Crystal & Space group & System & Theory & Result \\
\hline
Li$_{5}$Ca$_{7}$UMn$_{7}$S$_{12}$ & P2$_{1}$/c & - & ML-r2SCAN & m$_{h}$* 5 m₀ \\
Bi(SeO$_{4}$)Cl (010) surface & P2$_{1}$/c & - & ML-r2SCAN & γ$_{surf}$ 0.3 J m⁻² \\
ScCoRu & Imma & neutral Co-site vacancy (V$_{Co}$), Co-rich conditions & ML-r2SCAN & E$_{form}$ 1.8 eV \\
Pb$_{5}$Se$_{4}$Cl$_{2}$ & C2/m & - & ML-r²SCAN+rVV10 & predicted band gap 1.1 eV \\